* glassy Al0.47Si0.32Ta0.21O1.87: an ML model of a learned potential volumetric mass density 3.7 g/cm3
* glassy Si0.22As0.19S0.59: an ML model of a learned potential volumetric mass density 2.1 g/cm3
* glassy Si0.64Sc0.19Y0.17O1.82: an ML model of a learned potential volumetric mass density 3.0 g/cm3
* amorphous Ga86Mg14 oxynitride with 34% N: an ML model of a learned potential volumetric mass density 4.2 g/cm3
* amorphous Ge24Se55S21: an ML model of a learned potential volumetric mass density 3.5 g/cm3
* glassy Si0.7Ta0.3O2.15: an ML model of a learned potential volumetric mass density 3.6 g/cm3
* amorphous Si55Al39Y6 oxynitride with 7% N: an ML model of a learned potential volumetric mass density 2.7 g/cm3
* glassy Si0.6Al0.31Ta0.09O1.89: an ML model of a learned potential volumetric mass density 2.8 g/cm3
* glassy Sb0.19Se0.45S0.36: an ML model of a learned potential volumetric mass density 4.0 g/cm3
* glassy ScMgOxNy (Sc:Mg = 78:22, O:N = 68:32): an ML model of a learned potential volumetric mass density 3.8 g/cm3
* amorphous Ga33Se67: an ML model of a learned potential volumetric mass density 4.5 g/cm3
* glassy Si0.22S0.78: an ML model of a learned potential volumetric mass density 1.8 g/cm3
* glassy As0.22Te0.3Se0.48: an ML model of a learned potential volumetric mass density 4.8 g/cm3
* glassy Ga0.68La0.32O1.5: an ML model of a learned potential volumetric mass density 5.0 g/cm3
* glassy SiTiAlOxNy (Si:Ti:Al = 86:8:6, O:N = 64:36): an ML model of a learned potential volumetric mass density 2.7 g/cm3
* amorphous Sb52La30V18 oxynitride with 23% N: an ML model of a learned potential volumetric mass density 5.3 g/cm3
* glassy Ge0.24Sb0.22Te0.11Se0.43: an ML model of a learned potential volumetric mass density 5.0 g/cm3
* glassy Sb0.57Te0.43: an ML model of a learned potential volumetric mass density 6.1 g/cm3
* amorphous Mg54Si32Ti14 oxynitride with 36% N: an ML model of a learned potential volumetric mass density 3.0 g/cm3
* amorphous Sb8Si15S57Te20: an ML model of a learned potential volumetric mass density 3.1 g/cm3
* glassy Te0.73S0.27: an ML model of a learned potential volumetric mass density 5.2 g/cm3
* glassy Ge0.13Sb0.22Te0.65: an ML model of a learned potential volumetric mass density 5.8 g/cm3
* glassy Ge0.34Sb0.13Te0.38Se0.15: an ML model of a learned potential volumetric mass density 5.4 g/cm3
* glassy Si0.12As0.2Te0.34S0.34: an ML model of a learned potential volumetric mass density 3.8 g/cm3
* amorphous Ge30Sb3As67: an ML model of a learned potential volumetric mass density 4.8 g/cm3
* glassy Ge0.94Al0.06O1.97: an ML model of a learned potential volumetric mass density 3.1 g/cm3
* amorphous Si67Ta22Al11 oxide: an ML model of a learned potential volumetric mass density 3.3 g/cm3
* glassy As0.32Sb0.14Se0.3S0.24: an ML model of a learned potential volumetric mass density 4.1 g/cm3
* amorphous Y44Si45La11 oxynitride with 28% N: an ML model of a learned potential volumetric mass density 4.4 g/cm3
* glassy As0.55Se0.45: an ML model of a learned potential volumetric mass density 4.3 g/cm3
* glassy SiMgOxNy (Si:Mg = 80:20, O:N = 71:29): an ML model of a learned potential volumetric mass density 2.6 g/cm3
* glassy As0.24Te0.5Se0.26: an ML model of a learned potential volumetric mass density 5.1 g/cm3